La2Ta3Ga8P25 (Pbca) by ML-r2SCAN -> Poisson's ratio ν 0.213
PtAg4 (C2/m) by ML-r2SCAN -> Poisson's ratio ν 0.370
CaFe2Ga2B (P4/mmm) by ML-r2SCAN -> Poisson's ratio ν 0.204
C11H13ClN2O2 (P21) by ML-r²SCAN+rVV10 -> Poisson's ratio ν 0.321
Nb2Zr3Dy (P63/mmc) by ML-r2SCAN -> Poisson's ratio ν 0.362
Y3Sn2 (No. 127) by ML-r2SCAN -> Poisson's ratio ν 0.239
Zr4PtTm3 (No. 25) by ML-r2SCAN -> Poisson's ratio ν 0.296
CsGeTaS5 (No. 2) by ML-r²SCAN+rVV10 -> Poisson's ratio ν 0.246
LaAlSi4 (No. 187) by ML-r2SCAN -> Poisson's ratio ν 0.294
Hf7Zr5ScAu3 (Cmce) by ML-r2SCAN -> Poisson's ratio ν 0.302
Cu3Pt2Mg8 (No. 65) by ML-r2SCAN -> Poisson's ratio ν 0.314
Sc8CTe4S3 (No. 166) by ML-r2SCAN -> Poisson's ratio ν 0.228
Rb2Te2O7 (No. 74) by ML-r2SCAN -> Poisson's ratio ν 0.227
MgCu3Ni2Se4 (No. 22) by ML-r2SCAN -> Poisson's ratio ν 0.346
La2Rh4SnCu3 (P-4m2) by ML-r2SCAN -> Poisson's ratio ν 0.393
TaPtTe3 (No. 12) by ML-r2SCAN -> Poisson's ratio ν 0.304
ErCoIn5 (No. 12) by ML-r2SCAN -> Poisson's ratio ν 0.286
Y8Mn12Sn3Sb15 (No. 187) by ML-r2SCAN -> Poisson's ratio ν 0.242
BaY2S4 (I-42d) by ML-r²SCAN+rVV10 -> Poisson's ratio ν 0.283
TiLa3Nb8 (No. 160) by ML-r2SCAN -> Poisson's ratio ν 0.413
FeCoPd2As2 (No. 115) by ML-r2SCAN -> Poisson's ratio ν 0.383
C3H15Cl3MnFO3P (No. 4) by ML-r²SCAN+rVV10 -> Poisson's ratio ν 0.291
TiTaMnRh (No. 99) by ML-r2SCAN -> Poisson's ratio ν 0.337
Zr2WO4(SeO4)2 (No. 60) by ML-r2SCAN -> Poisson's ratio ν 0.228
Ba3Sr3TaAg2W (No. 107) by ML-r²SCAN+rVV10 -> Poisson's ratio ν 0.280
Mg6InAl (No. 123) by ML-r2SCAN -> Poisson's ratio ν 0.265
Sc6GaAl3 (No. 11) by ML-r2SCAN -> Poisson's ratio ν 0.256
Y2MoO6 (No. 68) by ML-r²SCAN+rVV10 -> Poisson's ratio ν 0.306
La3Dy3Hf3B14 (No. 65) by ML-r2SCAN -> Poisson's ratio ν 0.173
La8GeIr3Se4 (No. 221) by ML-r²SCAN+rVV10 -> Poisson's ratio ν 0.315
CaAg2TeSe (No. 156) by ML-r²SCAN+rVV10 -> Poisson's ratio ν 0.371
Mg35PtSe3N22 (No. 156) by ML-r2SCAN -> Poisson's ratio ν 0.264